## VOBrCl (C2)
ML-r2SCAN+U+rVV10 results
CBM effective mass: 2.65 m_e